Surrogate-model predictions for known or invented materials (not simulated directly).

Within ML-r2SCAN+rVV10, nickel iodide (space group R-3m) (for T = 300 K) is found to have a lattice thermal conductivity of 4.5 W/(m K).
ScPd(HfO₃)₂ (space group C2/c) (for T = 300 K) was studied in ML-r2SCAN, where its lattice thermal conductivity equals 5.6 W/(m K).
Cs₂SmYS₄ (space group Pmma) (for T = 300 K) was studied in ML-r2SCAN, where its lattice thermal conductivity equals 2.52 W/(m K).
Within ML-r2SCAN+U, Hf₂Mn₂S₇O (space group R3) (for T = 300 K) is found to have a lattice thermal conductivity of 3.23 W/(m K).
K₂V₃Cu₉Se₃S₁₂ (space group I-42m) (for T = 300 K) was studied in ML-r2SCAN, where its lattice thermal conductivity equals 0.85 W/(m K).
Within ML-r2SCAN, Ca2SnSiO4I2 (space group P-1) (at 300 K) is found to have a lattice thermal conductivity of 1.01 W/(m K).
Within ML-r2SCAN, Y₄TiSi₂O₉F₆ (space group Cmcm) (for T = 300 K) is found to have a lattice thermal conductivity of 4.4 W/(m K).
In2TeO6 (space group Pnnm) (at 300 K) was studied in ML-r2SCAN, where its lattice thermal conductivity equals 11.6 W/(m K).
BiCl3 (space group C2/m) (at 300 K) was studied in ML-r2SCAN+rVV10, where its lattice thermal conductivity equals 0.66 W/(m K).
Within ML-r2SCAN+U, Ni₄FeTeO₈ (space group Cmmm) (for T = 300 K) is found to have a lattice thermal conductivity of 12.7 W/(m K).
Li₂CrF₄ (space group P2₁/c) (for T = 300 K) was studied in ML-r2SCAN+U, where its lattice thermal conductivity equals 2.70 W/(m K).
Within ML-r2SCAN, Ca₂Fe₃Bi₄Te₂O₉ (space group C2/c) (for T = 300 K) is found to have a lattice thermal conductivity of 1.86 W/(m K).